Surrogate-model predictions

| formula | functional | remark | work of separation [J/m²] |
|---|---|---|---|
| PtSi(011) (Pnma) on Lu(10-10) (P63/mmc) | ML-predicted r2SCAN+rVV10 | - | 4.24 |
| VP(10-10) (P63/mmc) on Ti2GaN(0001) (P63/mmc) | ML-predicted r2SCAN+rVV10 | - | 3.92 |
| Ag(110) (Fm-3m) on GeTe(110) (Fm-3m) | ML-predicted r2SCAN+rVV10 | this method failed a lab check: work of separation | 1.23 |
| RuB2(110) (Pmmn) on CoPt(001) (P4/mmm) | ML-predicted r2SCAN+rVV10 | - | 4.59 |
| Pbcn Mo2C(101) on I4/mmm In(001) | ML-predicted r2SCAN+rVV10 | - | 2.55 |
| Pm-3m VTc(111) on P21/c Ba2Bi2O5(10-1) | ML-predicted r2SCAN+rVV10 | this method failed a lab check: work of separation | 2.74 |
| Fm-3m AgCl(100) on F-43m GaN(100) | ML-predicted r2SCAN+rVV10 | - | 1.73 |
| Ru(0001) on Ta2O5(110) (B-type pentoxide structure) | ML-predicted r2SCAN+rVV10 | this method failed a lab check: a work of adhesion's change between two substrates | 1.48 |
| NdMg2(111) (Fd-3m) on CuAlTe2(103) (I-42d) | ML-predicted r2SCAN+rVV10 | this method failed a lab check: work of separation | 1.76 |
| Hf(0001) (P63/mmc) on NdMg2(111) (Fd-3m) | ML-predicted r2SCAN+rVV10 | - | 2.68 |
| Cu2CdSnTe4(103) (I-42m) on Te(10-10) (P3121) | ML-predicted r2SCAN+rVV10 | - | 0.3 |
| LiTl(100) (Pm-3m) on Rb2Se(111) (Fm-3m) | ML-predicted r2SCAN+rVV10 | this method failed a lab check: work of separation | 0.36 |